Estimates, from a fitted model

ML-estimated maximum zone-centre phonon frequency [cm⁻¹]:
K3Sm6W3IO23 884
CoSbSe3 271
YNb3O9 910
Co3SO6 1102
Rb6V2ZnSe9 372
Sr6La2Nb4Ni2O21 822
MgMn2F6 (P-1) 527
PbC2N2O2 2152
Ca4HfN4 667
Al2GeS4 490
RbP3 610
Zr0.3Nb0.7N 586
CoDySb 221
Ge0.8Sn0.2S3 488
TbMgO3 651
C0.96As0.04 1563
Cu2TeS3 366
Ga3Ag19Sn2Te6Se12 246
Tb2EuVO7 839
Nb4Mn0.7N3.9O0.48 675
V6FeTe2 316
Cd(BrO3)2 839
Na2Bi4O7 581
HgBr3 (R-3) 237